Estimates, from a fitted model

Columns: ML-estimated formation energy [eV per atom]; ML-estimated Debye temperature [K]; ML-estimated thermal expansion coefficient [×10⁻⁶ K⁻¹]
TeP 0.02, 190, 17.6
Cl14CsISi3 -1.4, 140, 33.0
Mn3Sb0.585N1.365 -0.35, 370, 17.1
Gd2SeCl10 -1.7, 170, 25.9
YFeTe3 -0.8, 190, 15.4
Dy2O12S3 -2.4, 340, 9.9
FeAs2S4 -0.31, 250, 15.0
Cr1.25Ga0.75O3 -2.4, 620, 6.9
Sn3Rh2 (P-3m1, no. 164) -0.51, 260, 12.0
LiTm2BO5 -3.4, 440, 9.2
NdSI -2.1, 180, 17.2
SbOI -0.9, 160, 22.7
ScNi3 -0.43, 410, 12.3
W3C2 -0.09, 490, 6.0
GeGa4Se8 -0.69, 240, 9.9
Na3Pr2Fe2ReO11 -2.4, 410, 12.1
EuNi2 -0.29, 240, 14.1
CaAl3 -0.28, 460, 17.6
SrLaGeO4F -3.2, 390, 11.1
BBrO -1.7, 200, 26.3
KVTe3 -0.60, 140, 26.0
Ca3Co2Si6NiGe -0.53, 450, 12.7
Fe5Hg5Ge2O14 -1.3, 280, 9.3
CsAuBr4 -0.9, 97, 38.0